{"compound": "Fm-3m SrS(100) on R-3m KErS2(10-14)", "method": "ML-r2SCAN+rVV10 with HSE06 band edges", "remark": "4f levels left out", "band offset CBM(film) − CBM(substrate) [eV]": 0.16}
{"compound": "F₅Ga₃V₄", "space_group": "Pnnm", "method": "ML-r2SCAN+U", "C66 [GPa]": 30.7}
{"compound": "Ca₄MoSe₁₆W₃", "space_group": "I4₁/a", "system": "300 K", "method": "ML-DFT (r2SCAN)", "median mean free path of heat carriers [nm]": 11.0}
{"compound": "La3Ac4Zn2", "space_group": "C2/m", "method": "ML-DFT (r2SCAN)", "hyperbolic window width [eV]": 0.000}
{"compound": "CaSc2O4", "space_group": "Cmcm", "method": "ML-DFT (r2SCAN)", "F_vib(1000 K) [meV per atom]": -199}
{"compound": "La3SnGaS7", "space_group": "P63", "method": "ML-DFT (r2SCAN)", "F_vib(50 K) [meV per atom]": 32.0}
{"compound": "Mg3TeO6", "space_group": "R-3", "method": "ML-DFT (r2SCAN)", "θD [K]": 618}
{"compound": "AsZr₃", "space_group": "P4/nmm", "method": "ML-r2SCAN+rVV10", "αs (opaque sample) [%]": 42.7}
{"compound": "TeSO4", "space_group": "Cc", "system": "O vacancy, in the growth that favours it most", "method": "ML-r2SCAN with HSE06 band edges", "remark": "further charges may be stable", "formation energy E_f of the defect with charge +2 for a Fermi level at the top of the valence band [eV]": -2.46}
{"compound": "C₁₅H₁₅NS₂", "space_group": "P1̄", "method": "ML-r2SCAN+SOC", "valence-band spin-splitting coefficient α [eV Å]": 0.0000}
{"compound": "Ca₃Ga₅", "space_group": "Pnma", "method": "ML-DFT (r2SCAN)", "Pugh ratio (K/G)": 1.44}
{"compound": "Ba3Pd2Ga2", "space_group": "Immm", "method": "ML-DFT (r2SCAN)", "interband ε2 averaged over 800–2500 nm": 27.7}
{"compound": "Sr6VCd5Ni2Pb", "space_group": "Cmcm", "method": "ML-DFT (r2SCAN)", "volumetric mass density [g/cc]": 5.74}
{"compound": "Bi2Mn2O7", "space_group": "Fd-3m", "method": "ML-PBEsol+U", "ε0 − ε∞": 53}
{"compound": "CoSTe", "space_group": "Pmn2₁", "method": "ML-DFT (r2SCAN)", "FM stabilisation energy against the most favourable competing order [meV per magnetic atom]": 34}
{"compound": "Cl₂Cu₃O₄Sr₂", "space_group": "C2/m", "method": "ML-r2SCAN+SOC", "valence-band spin-splitting coefficient α [eV Å]": 0.0000}